ML estimates for known or invented materials (not first-principles results):

Within ML-r2SCAN+rVV10 with HSE06 band edges, the point defect P(Ge) in monoclinic BaGeS4Si [P2_1/m] (in the growth that favours it most) (remark: further charges may be stable) is found to have a formation energy with Fermi level in mid gap of 1.4 eV.